crystal  symmetry  case  functional  energy of formation [eV]
GaSe₂O₆  #150  neutral vacant O site, O-rich  ML-r2SCAN meta-GGA  1.1
Ni₅Co₂  #12  neutral vacant Co site, Co-rich  ML-r2SCAN meta-GGA  1.7
NaHSe₂O₇  #14  neutral vacant Na site, Na-rich  ML-r2SCAN meta-GGA  6.3
Ni2Ge3O8  P-1  neutral O vacancy, O-rich  ML-r²SCAN+U  4.4